According to ML-r2SCAN+rVV10, NaSrAuSe2 (space group P2/c) has a hole mass of 0.96 m_e. At the ML-r2SCAN+rVV10 level, PbYInBr6 (space group P1) shows a hole mass of 1.72 m_e. According to ML-r2SCAN+rVV10, K6NaCrTe6As4 (space group P21/c) has a hole mass of 3.00 m_e. According to ML-r2SCAN, monoclinic PbSr(CO$_3$)$_2$ (space group C2/c) has a hole mass of 3.8 m_e. According to ML-r2SCAN+rVV10, orthorhombic Rb$_2$OSeF$_4$ (space group Cmcm) has a hole mass of 18.6 m_e. At the ML-r2SCAN+rVV10 level, Hf7ZrBr8N8 (space group R3) shows a hole mass of 1.36 m_e. According to ML-r2SCAN+rVV10, trigonal Cs$_2$LaNpS$_4$ (space group P$\bar{3}$m1) has a hole mass of 2.03 m_e. According to ML-r2SCAN, trigonal LiRhSe$_2$ (space group P$\bar{3}$m1) has a hole mass of 1.22 m_e. According to ML-r2SCAN, tetragonal CoBi$_2$S$_4$ (space group I$\bar{4}$) has a hole mass of 2.00 m_e. According to ML-r2SCAN, monoclinic Gd$_2$Mg$_2$O$_5$ (space group P2$_1$/m) has a hole mass of 2.04 m_e. According to ML-HSE06, MgZnRh4Se8 (space group P-31m) has a hole mass of 1.33 m_e. At the ML-r2SCAN+U level, orthorhombic AcVO$_3$ (space group Imma) shows a hole mass of 6.0 m_e.